# Output of a DFT surrogate for real and hypothetical materials (not calculations)

La2CoFeGe4 [Amm2] by ML-r2SCAN -> interband ε2 (3 eV) 13
Au6CaPd6 [Immm] by ML-r2SCAN -> interband ε2 (3 eV) 11
Bi3Sn4Ti3W23 [Pm-3m] by ML-r2SCAN -> interband ε2 (3 eV) 22
As7Sb3Te10Y20 [C2/m] by ML-r2SCAN+rVV10 -> interband ε2 (3 eV) 8
AsZr3 [P4_2/n] by ML-r2SCAN+rVV10 -> interband ε2 (3 eV) 14
AlCoCu4Nb2 [R3m] by ML-r2SCAN -> interband ε2 (3 eV) 18
Hf4Mg3Ni [Pmm2] by ML-r2SCAN -> interband ε2 (3 eV) 12
Si22Tc5W7Zn2 [P4/mmm] by ML-r2SCAN -> interband ε2 (3 eV) 21
Ir2LiO4 [P2/m] by ML-r2SCAN -> interband ε2 (3 eV) 3.3
SrBe13 [Fm-3c] by ML-r2SCAN -> interband ε2 (3 eV) 13
Ir2Rh9Sr [R-3m] by ML-r2SCAN -> interband ε2 (3 eV) 15
Co2Sn3Zr3 [Cmcm] by ML-r2SCAN -> interband ε2 (3 eV) 14